Estimates, from a fitted model

Short answer: ML-estimated C_44 of Co4Se is 75 gigapascals.
Short answer: ML-estimated C_44 of CrNiPt is 107 gigapascals.